Learned estimates of DFT results for possibly hypothetical materials (not first-principles results).

Formula; Symmetry; System; Functional; Remark; Result
ordered GaAs0.75P0.25; No. 215; As monovacancy (V_As); ML-DD-RSH-CAM; further charges may be stable; (+1/0) defect level above the top of the valence band 0.99 eV
At4 Pb1 Sn1(001); No. 10; -; an ML model of the study of adsorption in HSE06+D4 (starting from r2SCAN's structures); -; ΔE_O* (HSE06+D4) 2.27 eV
La5Si3/SiGe (110); -; -; ML-DFT-r2SCAN; -; specific interfacial energy -0.19 J m-2
Mg6 S5 Se2 Te1 Zn2; No. 115; S hopping between interstitial positions, path: the easiest; ML-HSE06 on a learned potential's paths; -; diffusion barrier 0.59 eV
amorphous Nb43Te28Y17Si12 oxide; -; -; ML-DFT-r2SCAN; a learned potential made the glass; zero-frequency dielectric constant 18.5
Hf2 Mo3 Nb1; No. 166; -; ML-DFT-r2SCAN; -; bulk elastic modulus 191 GPa
amorphous Si52Sr30Ta10Ti8 oxide; -; -; ML-DFT-r2SCAN; a learned potential made the glass; predicted band gap including tail states 3.51 eV
Ga3Be/a-ZrO2 interface; -; -; ML-DFT-r2SCAN; a learned potential made the glass; rigid work of separation 1.54 J m-2
single-layer WSSe (S side down) on an IrTe2 electrode; -; -; ML-r2SCAN+rVV10; -; unrelaxed W_sep 0.31 J m-2
monolayer WSSe (S side down) on ZrC(100); -; -; ML-r2SCAN+rVV10; -; unrelaxed W_sep 0.54 J m-2
Al1 B26 C6 N20 Na1 Zn1; No. 149; neutral N monovacancy (V_N), N-rich; ML-DFT-r2SCAN; -; defect formation energy 7.61 eV
F solute in Cu at 400 K; -; -; ML-DFT-r2SCAN; -; grain-boundary segregation free energy ΔG_seg -1.01 eV